Surrogate-model predictions for real and hypothetical materials.

Calculations on VN(100) deposited on Zr<sub>3</sub>GeO<sub>8</sub>(101) with ML-r2SCAN+rVV10 with HSE06 band edges (remark: this method failed a lab check) yield an n-type Schottky barrier of 1.85 eV.
Calculations on Ti<sub>2</sub>Zn<sub>3</sub>Al<sub>3</sub> intermetallic in Pmmm, no. 47 with ML-DFT (r2SCAN) yield a ΔE<sub>f</sub> of -0.39 eV/atom.
With an ML model of a dielectric-dependent hybrid + SOC, we obtain for Ca0.5Pb0.5TiO3/KTaO3 on AgSbO3(001) (remark: this method failed a lab check) a ΔE<sub>c</sub> (KTaO<sub>3</sub> relative to Ca<sub>0.5</sub>Pb<sub>0.5</sub>TiO<sub>3</sub>) of -0.02 eV.
With ML-DFT (r2SCAN), we obtain for a neutral vacant N site (Va<sub>N</sub>) in C<sub>10</sub>H<sub>15</sub>NO<sub>2</sub> in P-1, no. 2 (N-rich regime) an E<sub>f</sub> of 2.26 eV.